orthorhombic CaMnNiP₂ (Pbam, #55) | ML-DFT-r2SCAN | width of hyperbolic range 0.00 eV
tetragonal Mg₃Zr₄CrAg₁₂Pt (P4/mmm, #123) | ML-DFT-r2SCAN | width of hyperbolic range 0.00 eV
tetragonal Al₃Fe₂Ga (P4/mmm, #123) | ML-DFT-r2SCAN | width of hyperbolic range 0.00 eV
tetragonal Ni₄CuSn₅ (P4/mmm, #123) | ML-DFT-r2SCAN | width of hyperbolic range 0.00 eV
Nb3GeC (Cmcm) | ML-DFT-r2SCAN | width of hyperbolic range 0.00 eV
triclinic AuZn₆Li (P1̄, #2) | ML-DFT-r2SCAN | width of hyperbolic range 0.00 eV
trigonal TiV₃Ga₂B₂ (P3m1, #156) | ML-DFT-r2SCAN | width of hyperbolic range 0.00 eV
orthorhombic CaRhNi (Imma, #74) | ML-DFT-r2SCAN | width of hyperbolic range 0.00 eV